{"compound": "AgCuGeS3", "space_group": "Cc, monoclinic", "method": "ML-r2SCAN+rVV10 shifted to the HSE06 gap", "direct optical absorption coefficient α at λ = 589 nm [per μm]": 14}
{"compound": "BiNO3", "space_group": "R-3c, rhombohedral", "method": "ML-r2SCAN shifted to the HSE06 gap", "direct optical absorption coefficient α at λ = 589 nm [per μm]": 0}